# Learned estimates of DFT results (not simulated directly)

When Sr₂Mg₂O(AcO₃)₂ (R-3m, #166) is calculated with ML-HSE, the estimated energy band gap is 4.63 eV.